Neural-network predictions (not calculations):

ML-r2SCAN+rVV10 with HSE06 band edges run on Ti₅Si₃(101̄0) [P6₃/mcm]/Ba₂CaWO₆(110) [I4/m] Schottky contact (remark: this method failed a lab check) finished: n-type barrier height = 0.28 eV
ML-r2SCAN+rVV10 with HSE06 band edges run on Nb₃Pt(110) [Pm3̄n]/La₂O₃(0001) [P3̄m1] Schottky contact (remark: this method failed a lab check) finished: n-type barrier height = 1.30 eV